# Neural-network predictions for materials that may not exist (not first-principles results)

According to ML-DFT (r2SCAN), Y2Ho4IrO12 [Pmc2_1] has a CBM effective mass of 7.1 m0. According to ML-DFT (r2SCAN), SrCa2N2 [C2/m] has a CBM effective mass of 0.32 m0. At the ML-DFT (r2SCAN) level, Ba7CaAl12GeO24 [R3m] shows a CBM effective mass of 0.76 m0. At the ML-r2SCAN+rVV10 level, AlSiS3 [P-31m] shows a CBM effective mass of 0.45 m0. According to ML-DFT (r2SCAN), Fr2RbHV2O7 [C2/m] has a CBM effective mass of 6.0 m0. At the ML-DFT (r2SCAN) level, LaCuTeO6 [P312] shows a CBM effective mass of 10.1 m0. At the ML-r2SCAN+rVV10 level, BaMg2Br6 [P-31m] shows a CBM effective mass of 0.34 m0. According to ML-DFT (r2SCAN), YAs3SnS7 [Amm2] has a CBM effective mass of 0.57 m0. At the ML-r2SCAN+U level, BaMn2SO3F5 [C2] shows a CBM effective mass of 1.13 m0. At the ML-r2SCAN+rVV10 level, CdH14C7S7N6 [P2_1/c] shows a CBM effective mass of 2.71 m0. According to ML-r2SCAN+U, Cr(OH)Cl2·H2O [I4_1] has a CBM effective mass of 3.8 m0. At the ML-r2SCAN+rVV10 level, Bi2MoO6 [P-42_1m] shows a CBM effective mass of 1.42 m0.